Machine-learning estimates, not calculations

m-hafnium(IV) oxide, Sn-Se pair (Sn_Hf–Se_O) by ML-HSE06 (remark: shallow levels aren't counted) → (8+/6+) thermodynamic transition level below the conduction band edge 5.46 eV